Machine-learning estimates, not calculations

crystal  functional  remark  work of separation [J/m²]
NiBr₂(0001)/ZrS₂(0001)  surrogate r²SCAN+rVV10  -  0.3
V₂AlC(101̄0)/BaS(100)  surrogate r²SCAN+rVV10  this method failed a lab check: work of separation  0.8
Re(0001)/ZnAl₂S₄(110)  surrogate r²SCAN+rVV10  this method failed a lab check: work of separation  1.7
orthorhombic BaTiO₃(100)/YSF(101̄0)  surrogate r²SCAN+rVV10  -  0.6
Pr(0001)/Bi₄Se₃(0001)  surrogate r²SCAN+rVV10  -  2.1
YZn(110)/TaTe₄(100)  surrogate r²SCAN+rVV10  -  1.7
NaHoS₂(101̄4)/orthorhombic SrZrO₃(010)  surrogate r²SCAN+rVV10  -  1.5
Si₃N₄(101̄0) (α-silicon nitride structure) covered by Ba(110)  surrogate r²SCAN+rVV10  this method failed its lab check  2.5
SrF₂(111) (fluorite structure) covered by RuAl(110)  surrogate r²SCAN+rVV10  this method failed a lab check: a work of adhesion's change between two substrates  0.5
Mg(101̄1)/rhombohedral BaTiO₃(112̄0)  surrogate r²SCAN+rVV10  this method failed a lab check: work of separation  1.3
Sr₂TiO₄(001)/SnF₄(001)  surrogate r²SCAN+rVV10  -  0.5
Fm-3m HgF2(111) on Fm-3m HoN(100)  surrogate r²SCAN+rVV10  -  2
TbAs(100)/LaPd₃(100)  surrogate r²SCAN+rVV10  -  2.6
Cu₂SnS₃(010)/CuGaS₂(110)  surrogate r²SCAN+rVV10  -  1.2
P42/mnm IrO2(100) on P63/mmc Mo2GaC(0001)  surrogate r²SCAN+rVV10  -  4.7
Cu(111)/Ba₅Ta₄O₁₅(0001)  surrogate r²SCAN+rVV10  this method failed a lab check: work of separation  0.5
BaNbO₃(110)/tetragonal YSi₂(001)  surrogate r²SCAN+rVV10  -  1.1
P-6m2 MoC(10-10) on R-3m MoB2(10-11)  surrogate r²SCAN+rVV10  -  5.8
NiSb₂(101)/AgLaOS(001)  surrogate r²SCAN+rVV10  this method failed a lab check: work of separation  1.2
HfGeO₄(001) (scheelite structure) covered by Ca(001)  surrogate r²SCAN+rVV10  this method failed a lab check: a work of adhesion's change between two substrates  2.8
Ta₂N(112̄1̄)/Th₃P₄(110)  surrogate r²SCAN+rVV10  this method failed a lab check: work of separation  2.6
CaS(100)/RuTe₂(100)  surrogate r²SCAN+rVV10  -  0.3
TaAs(103)/Ti₆Ge₅(010)  surrogate r²SCAN+rVV10  -  2.5
BaSnO₃(100)/KLuS₂(101̄4)  surrogate r²SCAN+rVV10  -  2
Ti₃AlC₂(0001)/InP(111)B  surrogate r²SCAN+rVV10  this method failed a lab check: work of separation  3.7
La₃TaO₇(001)/BaF₂(111)  surrogate r²SCAN+rVV10  -  0.9
BaO-terminated BaZrO₃(001) (cubic perovskite structure) covered by CuAu(101)  surrogate r²SCAN+rVV10  this method failed a lab check: a work of adhesion's change between two substrates  0.8
AuSn(0001)/TaNi₂(112)  surrogate r²SCAN+rVV10  -  3.2
Al-terminated Ti₃AlC₂(0001) (312 MAX structure) covered by Be(0001)  surrogate r²SCAN+rVV10  this method has passed no lab check, and failed one on pairs that react  2.6
Fd-3m Si(100) on I-42d CuBSe2(101)  surrogate r²SCAN+rVV10  -  1.6
CoPt(101)/PtSi(011)  surrogate r²SCAN+rVV10  -  3.1
Pm-3m LaPb3(100) on Im-3m K(100)  surrogate r²SCAN+rVV10  -  0.7